Ta3VFe6GeRu5 (Pm-3, No. 200) by ML-r²SCAN => ε2 at 1 eV excluding the intraband (Drude) term 38.9
Ir5Cu28FeZn14Y21 (P1, No. 1) by ML-r²SCAN => ε2 at 1 eV excluding the intraband (Drude) term 42.7
AlRh2Ag3Y3 (P-62m, No. 189) by ML-r²SCAN => ε2 at 1 eV excluding the intraband (Drude) term 39.4
V18Ga2GePd3 (Pm-3, No. 200) by ML-r²SCAN => ε2 at 1 eV excluding the intraband (Drude) term 58
ordered YGe0.5Si0.5 (Amm2, No. 38) by ML-r²SCAN => ε2 at 1 eV excluding the intraband (Drude) term 17.9
Rh3Ti2Hf (P4/mmm, No. 123) by ML-r²SCAN => ε2 at 1 eV excluding the intraband (Drude) term 38.3
ZrHfN (Pmn21, No. 31) by ML-r²SCAN => ε2 at 1 eV excluding the intraband (Drude) term 21.2
Sn3Hf4S (Pm, No. 6) by ML-r²SCAN => ε2 at 1 eV excluding the intraband (Drude) term 29.9
Bi3CdZr5 (R32, No. 155) by ML-r²SCAN => ε2 at 1 eV excluding the intraband (Drude) term 35.8
GaSiNi4AsRh4 (R3m, No. 160) by ML-r²SCAN => ε2 at 1 eV excluding the intraband (Drude) term 35.1
Mg2Ga3RhY3 (P-62m, No. 189) by ML-r²SCAN => ε2 at 1 eV excluding the intraband (Drude) term 28.9
TiPdSbRh (I-4m2) by ML-r²SCAN => ε2 at 1 eV excluding the intraband (Drude) term 34.5
NiTm4Y6P2S6 (Cmce, No. 64) by ML-r²SCAN => ε2 at 1 eV excluding the intraband (Drude) term 21.3
Au2CrV (Fm-3m, No. 225) by ML-r²SCAN => ε2 at 1 eV excluding the intraband (Drude) term 27.7
Al3Sn7 (C2/m, No. 12) by ML-r²SCAN => ε2 at 1 eV excluding the intraband (Drude) term 69
SnIn2Pd4La (R-3m, No. 166) by ML-r²SCAN => ε2 at 1 eV excluding the intraband (Drude) term 27.3